Machine-learning estimates, not calculations

Task: estimate the ML-r2SCAN+rVV10 result for magnesium titanate (0001) grown on palladium thiophosphate (0001).
Answer: separation work 0.16 J/m^2

Q: What does ML-r2SCAN+rVV10 give for CoPt(100) grown on copper germanium selenide (010) (remark: this method failed a lab check: work of separation)?
A: The separation work is 2.23 J/m^2.

Task: estimate the ML-r2SCAN+rVV10 result for VNi3(112) grown on osmium(0001).
Answer: separation work 5.58 J/m^2

Task: estimate the ML-r2SCAN+rVV10 result for ditantalum silicide (112) grown on boron(10-11) (remark: this method failed a lab check: work of separation).
Answer: separation work 4.75 J/m^2